The numbers that follow are not calculations or measurements: all are machine-learned estimates of what the specified method would give. Some random noise has been added.

Going by surrogate r2SCAN, the work of adhesion (energy per area to part the interface into relaxed surfaces, leaving the impurity where the energy is lower) for the Pb(111)/B-ended aluminium diboride-type TaB2(0001) interface after the addition of a sheet density of 1.2e15 C atoms per cm² (remark: not checked against measurements) should be about 0.13 J/m2.
Next is the W(110)/TaN-ended ε-Fe2N-type Ta2N(10-11) stack with Si impurities at 9.2e14 cm⁻² between the layers (remark: not checked against measurements), where surrogate r2SCAN puts the separation energy per unit area (after relaxation, impurity kept on the side that minimizes the energy) at about 2.8 J/m².
In surrogate r2SCAN+rVV10, the film-substrate work of separation (including relaxation, with the impurity remaining on the surface where it is more stable) associated with Y(0001) bonded to rock salt-type MgO(001) with 0.44 ML of S in between (remark: this method failed a lab check: a work of adhesion's change between two substrates) is 0.5 J/m².
Surrogate r2SCAN+rVV10 | the Cu(111)/LiNbO3(11-20) (lithium niobate structure) boundary decorated with O at an areal density of 3.7 nm^-2 (remark: this method failed a lab check: a work of adhesion's change between two substrates) | relaxed adhesion energy (work per area to split the interface, minimized over which surface keeps the impurity) | 1.5 J/m2
Estimated work of separation (relaxed separated slabs minus the joined interface, per unit area, with the impurity on its preferred side) for Li2SiO3(100) (lithium metasilicate structure) covered first with N at a dose of 1.1e15 cm^-2 and then with Ir(001) (remark: not checked against measurements) (surrogate r2SCAN): 0.1 J/m2.
As for the Tl(0001)-on-HfO2(210) (polar orthorhombic hafnia structure) interface carrying O impurities at 5.3e14 cm⁻² (remark: this method failed a lab check: a work of adhesion's change between two substrates), the relaxed work of adhesion with surrogate r2SCAN+rVV10 comes out at about 1.4 J/m².
In the surrogate r2SCAN description of the AgMg(110)/ScB2(10-11) (aluminium diboride structure) junction incorporating a sheet density of 2.4e14 O atoms per cm² (remark: not checked against measurements), the work of separation after relaxation is 1.4 J/m2.
The predicted relaxed separation energy per unit area for the Nb(110)/N-ended Ta2N(-12-11) (ε-Fe2N structure) junction incorporating S at a coverage of 1 ML (remark: not checked against measurements), using surrogate r2SCAN, is 1.8 J/m².
The surrogate r2SCAN+rVV10 data give the work of separation (relaxed, with the impurity staying on whichever surface gives the lower energy) for a film of Co(0001) on sinoite-type Si2N2O(110) with 1.3e15 Cl atoms per square centimetre at the interface (remark: this method failed its lab check) as 1.3 J/m².
The surrogate r2SCAN prediction for the interfacial work of separation (both surfaces relaxed, impurity retained by the one that binds it more strongly) of Ga(010) on MgF2(100) (rutile structure) with 8.0e14 Cl atoms per square centimetre between them (remark: not checked against measurements) is 0.0 J/m².
